Estimates from a network trained on simulations for possibly hypothetical materials.

[ML-BEEF-vdW, on RPBE's structures] La6Au5In (space group Immm), (0 0 1) surface plane: energy of adsorption Ead of chlorine at the BEEF-vdW level = -2.67 eV